A fitted model's guesses for known or invented materials (not first-principles results)

| formula | symmetry | theory | remark | minimum lattice thermal conductivity [W/(m K)] |
|---|---|---|---|---|
| LiMn2Se4 | Fd-3m | ML-DFT-r2SCAN | probably metallic, and in good metals electrons carry most of the heat | 0.531 |
| LiSr2BrO6 | Fm-3m | ML-DFT-r2SCAN | - | 1.38 |